Estimates, from a fitted model

The room-temperature ML-estimated thermal expansion coefficient α in BaSbPd is 16 10⁻⁶/K.
The room-temperature ML-estimated thermal expansion coefficient α in BiTeRhO6 is 6.0 10⁻⁶/K.